ML-r2SCAN meta-GGA gives an amorphous SiO₂/HfO₂ stack with an oxide layer whose cations are 50% dysprosium and 50% tantalum (remark: a learned potential made the glass; this method failed a lab check; the HfO2 is largely crystalline) a threshold voltage shift of -0.175 V.
ML-r2SCAN meta-GGA gives an amorphous SiO₂/HfO₂ stack with an oxide layer whose cations are 75% boron and 25% yttrium (remark: a learned potential made the glass; this method failed a lab check; the HfO2 is largely crystalline) a threshold voltage shift of -0.229 V.
ML-r2SCAN meta-GGA predicts that an amorphous SiO₂/HfO₂ stack with an oxide layer whose cations are 75% thorium and 25% strontium (remark: a learned potential made the glass; this method failed a lab check; the HfO2 is largely crystalline) has a threshold voltage shift of -0.614 V.
ML-r2SCAN meta-GGA predicts that an amorphous SiO₂/HfO₂ stack with an oxide layer whose cations are 50% lutetium and 50% magnesium (remark: a learned potential made the glass; this method failed a lab check; the HfO2 is largely crystalline) has a threshold voltage shift of -0.292 V.
ML-r2SCAN meta-GGA predicts that amorphous SiO2/HfO2 with an oxide layer of 75% V and 25% Yb (remark: a learned potential made the glass; this method failed a lab check; the HfO2 is largely crystalline) has a threshold voltage shift of -0.154 V.
ML-r2SCAN meta-GGA gives an amorphous SiO₂/HfO₂ stack with an oxide layer whose cations are 50% aluminum and 50% phosphorus (remark: a learned potential made the glass; this method failed a lab check; the HfO2 is largely crystalline) a threshold voltage shift of -0.103 V.
ML-r2SCAN meta-GGA gives an amorphous SiO₂/HfO₂ stack with an oxide layer whose cations are 75% lanthanum and 25% calcium (remark: a learned potential made the glass; this method failed a lab check; the HfO2 is largely crystalline) a threshold voltage shift of -0.736 V.
ML-r2SCAN meta-GGA predicts that an amorphous SiO₂/HfO₂ stack with an oxide layer whose cations are 75% boron and 25% dysprosium (remark: a learned potential made the glass; this method failed a lab check; the HfO2 is largely crystalline) has a threshold voltage shift of -0.230 V.
ML-r2SCAN meta-GGA predicts that amorphous SiO2/HfO2 with an oxide layer of 50% Li and 50% Yb (remark: a learned potential made the glass; this method failed a lab check; the HfO2 is largely crystalline) has a threshold voltage shift of -0.653 V.
ML-r2SCAN meta-GGA gives amorphous SiO2/HfO2 with an oxide layer of 75% Sr and 25% Sc (remark: a learned potential made the glass; this method failed a lab check; the HfO2 is largely crystalline) a threshold voltage shift of -0.958 V.
ML-r2SCAN meta-GGA gives amorphous SiO2/HfO2 with an oxide layer of 50% Ho and 50% Zr (remark: a learned potential made the glass; this method failed a lab check; the HfO2 is largely crystalline) a threshold voltage shift of -0.209 V.
ML-r2SCAN meta-GGA predicts that an amorphous SiO₂/HfO₂ stack with an oxide layer whose cations are 75% silver and 25% molybdenum (remark: a learned potential made the glass; this method failed a lab check; the HfO2 is largely crystalline) has a threshold voltage shift of -0.859 V.
ML-r2SCAN meta-GGA predicts that a-SiO₂/ScO_x/a-HfO₂ (10.9×10¹⁴ Sc atoms/cm² in the interlayer) (remark: a learned potential made the glass; this method failed a lab check; the HfO2 is largely crystalline) has a threshold voltage shift of -0.118 V.
ML-r2SCAN meta-GGA predicts that amorphous SiO2/HfO2 with an oxide layer of 75% Cs and 25% V (remark: a learned potential made the glass; this method failed a lab check; the HfO2 is largely crystalline) has a threshold voltage shift of -1.718 V.
ML-r2SCAN meta-GGA predicts that an amorphous SiO₂/HfO₂ stack with an oxide layer whose cations are 75% tungsten and 25% sodium (remark: a learned potential made the glass; this method failed a lab check; the HfO2 is largely crystalline) has a threshold voltage shift of -0.670 V.
ML-r2SCAN meta-GGA gives an amorphous SiO₂/HfO₂ stack with an oxide layer whose cations are 50% gadolinium and 50% tungsten (remark: a learned potential made the glass; this method failed a lab check; the HfO2 is largely crystalline) a threshold voltage shift of -0.251 V.
ML-r2SCAN meta-GGA gives an amorphous SiO₂/HfO₂ stack with an oxide layer whose cations are 75% lithium and 25% titanium (remark: a learned potential made the glass; this method failed a lab check; the HfO2 is largely crystalline) a threshold voltage shift of -0.780 V.
ML-r2SCAN meta-GGA predicts that amorphous SiO2/HfO2 with an oxide layer of 75% Nd and 25% Ga (remark: a learned potential made the glass; this method failed a lab check; the HfO2 is largely crystalline) has a threshold voltage shift of -0.461 V.
ML-r2SCAN meta-GGA gives amorphous SiO2/HfO2 with an oxide layer of 75% Zr and 25% La (remark: a learned potential made the glass; this method failed a lab check; the HfO2 is largely crystalline) a threshold voltage shift of -0.257 V.
ML-r2SCAN meta-GGA gives amorphous SiO2/HfO2 with an oxide layer of 50% B and 50% P (remark: a learned potential made the glass; this method failed a lab check; the HfO2 is largely crystalline) a threshold voltage shift of -0.355 V.
ML-r2SCAN meta-GGA predicts that an amorphous SiO₂–HfO₂ dielectric stack whose Ce–W–O interlayer contains 10.9×10¹⁴ cations per square centimetre (50% Ce and 50% W) (remark: a learned potential made the glass; this method failed a lab check; the HfO2 is largely crystalline) has a threshold voltage shift of -0.474 V.
ML-r2SCAN meta-GGA predicts that an amorphous SiO₂/HfO₂ stack with an oxide layer whose cations are 50% gallium and 50% thorium (remark: a learned potential made the glass; this method failed a lab check; the HfO2 is largely crystalline) has a threshold voltage shift of -0.144 V.
ML-r2SCAN meta-GGA predicts that an amorphous SiO₂/HfO₂ stack with an oxide layer whose cations are 75% thorium and 25% phosphorus (remark: a learned potential made the glass; this method failed a lab check; the HfO2 is largely crystalline) has a threshold voltage shift of -0.412 V.
ML-r2SCAN meta-GGA predicts that amorphous SiO2/HfO2 with an oxide layer of 75% Ti and 25% Cs (remark: a learned potential made the glass; this method failed a lab check; the HfO2 is largely crystalline) has a threshold voltage shift of -0.651 V.
ML-r2SCAN meta-GGA predicts that an amorphous SiO₂/HfO₂ stack with an oxide layer whose cations are 75% indium and 25% carbon (remark: a learned potential made the glass; this method failed a lab check; the HfO2 is largely crystalline) has a threshold voltage shift of -0.155 V.
ML-r2SCAN meta-GGA predicts that amorphous SiO2/HfO2 with an oxide layer of 50% Dy and 50% Yb, at 3.6×10¹⁴ cations/cm² (remark: a learned potential made the glass; this method failed a lab check; the HfO2 is largely crystalline) has a threshold voltage shift of -0.339 V.
ML-r2SCAN meta-GGA gives an amorphous SiO₂/HfO₂ stack with an oxide layer whose cations are 75% actinium and 25% yttrium (remark: a learned potential made the glass; this method failed a lab check; the HfO2 is largely crystalline) a threshold voltage shift of -0.562 V.
ML-r2SCAN meta-GGA predicts that an amorphous SiO₂–HfO₂ dielectric stack whose Dy–Gd–O interlayer contains 3.6×10¹⁴ cations per square centimetre (50% Dy and 50% Gd) (remark: a learned potential made the glass; this method failed a lab check; the HfO2 is largely crystalline) has a threshold voltage shift of -0.416 V.
ML-r2SCAN meta-GGA gives an amorphous SiO₂/HfO₂ stack with an oxide layer whose cations are 50% beryllium and 50% phosphorus (remark: a learned potential made the glass; this method failed a lab check; the HfO2 is largely crystalline) a threshold voltage shift of -0.133 V.
ML-r2SCAN meta-GGA gives a-SiO₂/TmO_x/a-HfO₂ (3.6×10¹⁴ Tm atoms/cm² in the interlayer) (remark: a learned potential made the glass; this method failed a lab check; the HfO2 is largely crystalline) a threshold voltage shift of -0.244 V.
ML-r2SCAN meta-GGA gives an amorphous SiO₂/HfO₂ stack with an oxide layer whose cations are 50% molybdenum and 50% thulium (remark: a learned potential made the glass; this method failed a lab check; the HfO2 is largely crystalline) a threshold voltage shift of -0.130 V.
ML-r2SCAN meta-GGA gives an amorphous SiO₂/HfO₂ stack with an oxide layer whose cations are 50% niobium and 50% terbium (remark: a learned potential made the glass; this method failed a lab check; the HfO2 is largely crystalline) a threshold voltage shift of -0.189 V.